Calculated results with some random noise added

1. diamond cubic Si (space group Fd3̄m, cubic), substitutional aluminum next to substitutional boron: approximate HSE (remark: Al_Si–B_Si(0) may not be converged) (0/-1) thermodynamic transition level below the conduction band edge 0.75 eV
2. ferroelectric orthorhombic HfO₂, carbon incorporated on the oxygen sublattice next to fluorine incorporated on the oxygen sublattice: approximate HSE pairing energy for C_O⁰ + F_O⁺¹ ⇌ (C_O-F_O)⁺¹ (energy released on pairing) 0.21 eV
3. 4H-SiC (space group P63mc), Ga on Si's site next to Si on C's site: approximate HSE (remark: Ga_Si–Si_C can rearrange into a lower defect) pairing energy for neutral defects (energy released on pairing) 1.08 eV